# Values estimated by a neural network for materials that may not exist (not first-principles results)

Formula	Functional	Remark	Electron injection barrier [eV]
Ir(100)/single-layer BiOI contact	ML-r2SCAN+rVV10 with HSE06 band edges	this method failed a lab check	-0.3
WSi₂(110)/single-layer Sb₂Te₃ contact	ML-r2SCAN+rVV10 with HSE06 band edges	this method failed a lab check	-0.2
monolayer GeSe on Pd(110)	ML-r2SCAN+rVV10 with HSE06 band edges	this method failed a lab check	1.0
NiTe₂/single-layer MoS₂ contact	ML-r2SCAN+rVV10 with HSE06 band edges	this method failed a lab check	0.5
Bi(011̄2)/single-layer HfSe₂ contact	ML-r2SCAN+rVV10 with HSE06 band edges	this method failed a lab check	0.2
Mg(0001)/single-layer PtS₂ contact	ML-r2SCAN+rVV10 with HSE06 band edges	this method failed a lab check	1.2
Rh(100)/single-layer InSe contact	ML-r2SCAN+rVV10 with HSE06 band edges	this method failed a lab check	0.7
Ru(101̄1)/single-layer α-In₂Se₃ (tetrahedral In down) contact	ML-r2SCAN+rVV10 with HSE06 band edges	this method failed a lab check	0.3
Au(110)/single-layer GeS contact	ML-r2SCAN+rVV10 with HSE06 band edges	this method failed a lab check	1.0
PtTe₂/single-layer PdSe₂ contact	ML-r2SCAN+rVV10 with HSE06 band edges	this method failed a lab check	0.8
Re(0001)/single-layer PbI₂ contact	ML-r2SCAN+rVV10 with HSE06 band edges	this method failed a lab check	-0.1
monolayer SnSe2 on NbS2	ML-r2SCAN+rVV10 with HSE06 band edges	this method failed a lab check	1.0
Ru(0001)/single-layer PtSe₂ contact	ML-r2SCAN+rVV10 with HSE06 band edges	this method failed a lab check	1.1
Ni(100)/single-layer ZrS₃ contact	ML-r2SCAN+rVV10 with HSE06 band edges	this method failed a lab check	0.2
TaN(110)/single-layer PtS₂ contact	ML-r2SCAN+rVV10 with HSE06 band edges	this method failed a lab check	1.6
monolayer Bi2Se3 on Pd(100)	ML-r2SCAN+rVV10 with HSE06 band edges	this method failed a lab check	-0.5
Au(100)/single-layer PbI₂ contact	ML-r2SCAN+rVV10 with HSE06 band edges	this method failed a lab check	0.2
TaC(100)/single-layer MoSi₂N₄ contact	ML-r2SCAN+rVV10 with HSE06 band edges	this method failed a lab check	0.0
Sn(100)/single-layer MoSi₂N₄ contact	ML-r2SCAN+rVV10 with HSE06 band edges	this method failed a lab check	0.4
monolayer MoSSe (Se side down) on RhTe2	ML-r2SCAN+rVV10 with HSE06 band edges	this method failed a lab check	1.2
HfTe₂/single-layer PtSe₂ contact	ML-r2SCAN+rVV10 with HSE06 band edges	this method failed a lab check	0.8
Mo(110)/single-layer MoTe₂ contact	ML-r2SCAN+rVV10 with HSE06 band edges	this method failed a lab check	0.6
TiSe₂/single-layer MoS₂ contact	ML-r2SCAN+rVV10 with HSE06 band edges	this method failed a lab check	1.2
monolayer WS2 on ZrSiSe	ML-r2SCAN+rVV10 with HSE06 band edges	this method failed a lab check	1.2